crystal; functional; remark; formation energy [eV/atom]
amorphous Y82Nb18 oxide; ML-r2SCAN+rVV10; a learned potential made the glass; -3.7